Machine-learning estimates, not calculations

We ran ML-r2SCAN+rVV10 on Pb(111) on Sr-ended SrZrO3(010) (orthorhombic perovskite structure) (remark: this method failed a lab check: a work of adhesion's change between two substrates) and found that its interfacial cleavage energy is 0.6 J m⁻².
When CuS$_2$(100)/Ga$_2$AsP(100) [zincblende (110)] is calculated with ML-r2SCAN+rVV10 (remark: this method failed a lab check: work of separation), the work of separation (WoS) is 0.7 J m⁻².
When Fd-3m SrPd2(111) on R-3m GeSb2Te4(0001) is calculated with ML-r2SCAN+rVV10 (remark: this method failed a lab check: work of separation), the work of separation (WoS) is 1.3 J m⁻².
We ran ML-r2SCAN+rVV10 on P63/mmc Ti2GaC(0001) on Fm-3m PtIn2(111) and found that its work of separation (WoS) is 2.9 J m⁻².
We ran ML-r2SCAN+rVV10 on a Re(0001)/B-ended ReB$_2$(0001) stack (remark: this method has passed no lab check, and failed one on pairs that react) and found that its interfacial cleavage energy is 4.9 J m⁻².
When Ir(111)/SnTe(100) is calculated with ML-r2SCAN+rVV10 (remark: this method failed a lab check: work of separation), the work of separation (WoS) is 2.1 J m⁻².
We ran ML-r2SCAN+rVV10 on R-3m Ca2PI(0001) on P63/mmc BN(0001) and found that its work of separation (WoS) is 0.2 J m⁻².
We ran ML-r2SCAN+rVV10 on Cu$_2$SnTe$_3$(010)/PtGe(101) and found that its work of separation (WoS) is 1.1 J m⁻².
We ran ML-r2SCAN+rVV10 on TbHg(100)/GaAs(100) (remark: this method failed a lab check: work of separation) and found that its work of separation (WoS) is 2.9 J m⁻².
When TbAs(100)/CrO$_2$(100) is calculated with ML-r2SCAN+rVV10, the work of separation (WoS) is 1.9 J m⁻².
We ran ML-r2SCAN+rVV10 on AlTi$_4$N$_3$(0001)/HfB$_{12}$(110) and found that its work of separation (WoS) is 5.5 J m⁻².
When a Sb(0001)/HfSiO$_4$(101) stack is calculated with ML-r2SCAN+rVV10 (remark: this method failed a lab check: a work of adhesion's change between two substrates), the interfacial cleavage energy is 0.4 J m⁻².
We ran ML-r2SCAN+rVV10 on Mo(110)/YGe$_3$(010) and found that its work of separation (WoS) is 4.2 J m⁻².
We ran ML-r2SCAN+rVV10 on Fm-3m Ag(111) on Pnma MoGe2(101) and found that its work of separation (WoS) is 2 J m⁻².
We ran ML-r2SCAN+rVV10 on TaN(10$\bar{1}$1) [P$\bar{6}$2m]/Ta(100) and found that its work of separation (WoS) is 3.9 J m⁻².
When P4/mmm TiAl(001) on Fm-3m CaF2(111) is calculated with ML-r2SCAN+rVV10 (remark: this method failed a lab check: work of separation), the work of separation (WoS) is 0.7 J m⁻².